Machine-learning estimates, not calculations

Crystal	Functional	Interfacial work of separation [J/m^2]
PtCoO2 (01-12) (R-3m) on a Pt6Si5 (001) (P21/m) substrate	surrogate r²SCAN+rVV10	2.84
Fm-3m Co2FeAl(100) on I-4 Ni3P(110)	surrogate r²SCAN+rVV10	3.4